# Estimates from a network trained on simulations for real and hypothetical materials (not calculations)

We ran an ML model of the study of a defect (r2SCAN+rVV10, against HSE06's band edges) on arsenic in an interstitial position in scandium(III) telluride (Sc<sub>2</sub>Te<sub>3</sub>) (Fddd, orthorhombic) (remark: further charges may be stable) and found that its defect formation energy for a midgap Fermi level, minimized over the allowed atomic chemical potentials is 2.07 eV.
When Pb(111) in contact with TiO2-terminated BaTiO<sub>3</sub>(001) (cubic perovskite type) is calculated with ML-r2SCAN+rVV10 with HSE06 band edges, the E<sub>c</sub> − E<sub>F</sub> at the interface is 0.02 eV.
When interstitial Na in ZrMo2O8 (C2/m) (in the growth that favours it most) is calculated with ML-r2SCAN+rVV10 with HSE06 band edges (remark: further charges may be stable), the formation energy (E<sub>F</sub> = E<sub>g</sub>/2) is -0.62 eV.
We ran ML-r²SCAN on the (010) surface plane of Fe<sub>2</sub>Co (Cmcm, orthorhombic) and found that its *H<sub>2</sub>O adsorption energy ΔE from r2SCAN is -0.51 eV.
When interstitial Mg in MgMnO3 (Pbca) (in the growth that favours it most) is calculated with ML-r2SCAN with HSE06 band edges (remark: further charges may be stable), the formation energy (E<sub>F</sub> = E<sub>g</sub>/2) is 2.33 eV.
We ran ML-r2SCAN+rVV10 on AgP15 (P-1) (at 300 K) and found that its isotopically pure lattice thermal conductivity is 2.99 W/m-K.
We ran ML-r2SCAN with HSE06 band edges on an aluminum atom occupying a zinc lattice site in ZnBeSi<sub>2</sub>N<sub>4</sub> (I-4, tetragonal) (remark: further charges may be stable) and found that its (+/0) CTL above the VBM is 4.75 eV.
When Ru(0001) in contact with ScPO<sub>4</sub>(100) (zircon type) is calculated with ML-r2SCAN+rVV10 with HSE06 band edges, the E<sub>c</sub> − E<sub>F</sub> at the interface is 2.27 eV.